* CdAg$_5$Cl$_{12}$ (P$\bar{1}$, no. 2): ML-HSE06, on the structure from r²SCAN+rVV10 optical dielectric constant ε$_∞$ calculated with HSE06 4.70